Machine-learning estimates, not calculations

gallium mononitride, As$_{N}$–Cu$_{Ga}$ complex by ML-predicted HSE06 hybrid DFT => binding energy of the complex (> 0 is attractive) for Fermi energy at the conduction band edge 0.43 eV
4H-SiC [P63mc], F on C's site next to Y on C's site by estimated HSE06 hybrid DFT => binding energy of the complex (> 0 is attractive) for F$_{C}^{•}$ + Y$_{C}^{×}$ ⇌ (F$_{C}$-Y$_{C}$)$^{•}$ 2.18 eV
garnet Y$_3$Al$_5$O$_{12}$, interstitial As (As$_{i}$) diffusion, +3 charge state by ML-predicted r2SCAN meta-GGA => migration barrier 1.31 eV
orthorhombic yttrium(III) fluoride, interstitial B (B$_{i}$) diffusion, +1 charge state by ML-r2SCAN meta-GGA => migration barrier 0.93 eV
ZnO, defect pair of germanium replacing zinc and boron replacing zinc by surrogate HSE06 hybrid DFT => binding energy of the complex (> 0 is attractive) for B$_{Zn}^{•}$ + Ge$_{Zn}^{••}$ ⇌ (B$_{Zn}$-Ge$_{Zn}$)$^{•••}$ -0.69 eV
germanium, Sn$_{Ge}$–Ge$_{i}$ complex by ML-HSE06 hybrid DFT => binding energy of the complex (> 0 is attractive) for Fermi energy at the conduction band edge 0.07 eV
diamond (carbon), As$_{C}$–Cu$_{i}$ complex by ML-predicted HSE06 hybrid DFT => binding energy of the complex (> 0 is attractive) for As$_{C}^{•}$ + Cu$_{i}^{×}$ ⇌ (As$_{C}$-Cu$_{i}$)$^{•}$ 0.18 eV
monoclinic indium gallium zinc oxide [P2/m], F$_{O}$–Si$_{In}$ complex, ordered arrangement of the alloy atoms by estimated HSE06 hybrid DFT => binding energy of the complex (> 0 is attractive) for neutral pair from neutral constituents 0.01 eV
HfSiO4 [I41/amd], P on Si's site next to Zn on Si's site by ML-estimated HSE06 hybrid DFT (remark: shallow levels aren't counted) => (2+/+) double donor level above the valence band 0.25 eV
HfZrO4 [Pc], Na on Zr's site next to Sc on Zr's site, an ordered alloy by surrogate HSE06 hybrid DFT => binding energy of the complex (> 0 is attractive) for Na$_{Zr}$′ + Sc$_{Zr}$′ ⇌ (Na$_{Zr}$-Sc$_{Zr}$)′′ 0.19 eV
bixbyite diindium trioxide, P–vacancy pair moving on the In sublattice, -3 charge state by estimated r2SCAN meta-GGA => migration barrier 2.52 eV
GeO2 [P42/mnm], W migration by the vacancy mechanism, rutile, on Ge's site, paired with a vacancy of Ge, charge -2 by surrogate r2SCAN meta-GGA => migration barrier 3.47 eV
beta-gallium sesquioxide [C2/m], Ca$_{Ga}$–P$_{O}$ complex by estimated HSE06 hybrid DFT => binding energy of the complex (> 0 is attractive) for Ca$_{Ga}$′ + P$_{O}^{•••••}$ ⇌ (Ca$_{Ga}$-P$_{O}$)$^{••••}$ 2.36 eV
monoclinic zirconium(IV) oxide, H$_{i}$–Ni$_{i}$ complex by estimated HSE06 hybrid DFT => binding energy of the complex (> 0 is attractive) for H$_{i}^{•}$ + Ni$_{i}^{••}$ ⇌ (H$_{i}$-Ni$_{i}$)$^{•••}$ -0.18 eV
aluminium nitride, Fe$_{Al}$–Ga$_{Al}$ complex by surrogate HSE06 hybrid DFT (remark: shallow levels aren't counted) => (+/0) donor level above the valence band 0.44 eV
elemental silicon, Ca–vacancy pair moving on the Si sublattice, -4 charge state by ML-predicted HSE06 hybrid DFT => migration barrier 2.61 eV
zinc-blende boron monoarsenide, Y–vacancy pair moving on the B sublattice, +3 charge state by ML-predicted HSE06 hybrid DFT => migration barrier 3.86 eV
baddeleyite-type hafnium(IV) oxide, Cd$_{Hf}$–S$_{O}$ complex by estimated HSE06 hybrid DFT => binding energy of the complex (> 0 is attractive) for Cd$_{Hf}^{×}$ + S$_{O}^{••••}$ ⇌ (Cd$_{Hf}$-S$_{O}$)$^{••••}$ 3.91 eV
2H-moly disulfide, C$_{S}$–Ge$_{Mo}$ complex by ML-HSE06 hybrid DFT (remark: shallow levels aren't counted) => (-/2-) double acceptor level above the valence band 0.92 eV
α-quartz silicon(IV) oxide [P3$_2$21], Sb$_{Si}$–H$_{i}$ complex by estimated HSE06 hybrid DFT => binding energy of the complex (> 0 is attractive) for Sb$_{Si}$′ + H$_{i}^{•}$ ⇌ (Sb$_{Si}$-H$_{i}$)$^{×}$ 3.07 eV
alpha-aluminum(III) oxide [R-3c], Zr$_{Al}$–Fe$_{i}$ complex by surrogate HSE06 hybrid DFT (remark: shallow levels aren't counted) => (2+/+) double donor level above the valence band 4.04 eV
gallium monoarsenide, Li$_{Ga}$–Vac$_{As}$ complex by surrogate HSE06 hybrid DFT => binding energy of the complex (> 0 is attractive) for neutral pair from neutral constituents 2.21 eV
gallium monophosphide, Be$_{Ga}$–O$_{P}$ complex by ML-HSE06 hybrid DFT => binding energy of the complex (> 0 is attractive) for Fermi energy at the valence band edge 0.91 eV
rhombohedral lanthanum aluminium oxide, B$_{La}$–Sb$_{Al}$ complex by ML-estimated HSE06 hybrid DFT => binding energy of the complex (> 0 is attractive) for B$_{La}$′′′′ + Sb$_{Al}^{×}$ ⇌ (B$_{La}$-Sb$_{Al}$)′′′′ 1.55 eV
TiSi2 [Fddd], K migration by the vacancy mechanism, C54, on Ti's site, paired with a vacancy of Ti by estimated r2SCAN meta-GGA => migration barrier 3.49 eV
MgO [Fm-3m], Y on Mg's site next to interstitial H by surrogate HSE06 hybrid DFT => binding energy of the complex (> 0 is attractive) for Y$_{Mg}^{•}$ + H$_{i}$′ ⇌ (Y$_{Mg}$-H$_{i}$)$^{×}$ 1.06 eV
zinc monoselenide, interstitial Ni (Ni$_{i}$) diffusion, +2 charge state by ML-predicted HSE06 hybrid DFT => migration barrier 0.53 eV
CuAu-I ordered InGaAs2 [P-4m2], Br on As's site next to Si on Ga's site, an ordered alloy by estimated HSE06 hybrid DFT (remark: shallow levels aren't counted) => (3+/+) transition level above the valence band 0.32 eV
A-type lanthanum sesquioxide, N$_{O}$–Ni$_{i}$ complex by estimated HSE06 hybrid DFT => binding energy of the complex (> 0 is attractive) for neutral pair from neutral constituents 1.28 eV
zinc-blende ZnS, Te$_{S}$–Vac$_{Zn}$ complex by estimated HSE06 hybrid DFT (remark: shallow levels aren't counted) => (2+/+) double donor level below the conduction band 2.8 eV
hexagonal boron nitride, Cd$_{B}$–S$_{N}$ complex by ML-predicted HSE06 hybrid DFT => binding energy of the complex (> 0 is attractive) for Fermi energy at the conduction band edge 0.97 eV
fluorite-type calcium difluoride, interstitial Ge (Ge$_{i}$) diffusion, -2 charge state by ML-predicted r2SCAN meta-GGA => migration barrier 1.1 eV